ML estimates.

| formula | symmetry | functional | plasma frequency [eV] |
|---|---|---|---|
| cubic Ba9Ir2 | Im-3, cubic | ML-r2SCAN+rVV10 | 1.49 |
| tetragonal TbNiSb2 | P4/nmm, tetragonal | ML-r²SCAN | 4.10 |
| cubic TaNi4Cu | F-43m, cubic | ML-r²SCAN | 3.13 |
| tetragonal CaCu6AuN24 | P4/mmm, tetragonal | ML-r²SCAN | 1.74 |
| AgAu5Zn8 | I-4 | ML-r²SCAN | 5.31 |
| Al5Pt2Au | P1 | ML-r²SCAN | 4.80 |
| monoclinic Ca2O2Sn | C2/c, monoclinic | ML-r²SCAN | 2.30 |
| triclinic LaNi2Ge2PdPtRh | P1, triclinic | ML-r²SCAN | 2.82 |